Properties predicted by machine learning.

| Crystal | Space group | Method | Volume-normalized absorption cross section of a small nanosphere in water (400–700 nm) [μm²/μm³] |
|---|---|---|---|
| Y4In2Ga5 | P2/m, #10 | ML-r²SCAN | 14.7 |
| MnNiPdIn | F-43m, #216 | ML-r²SCAN | 22.7 |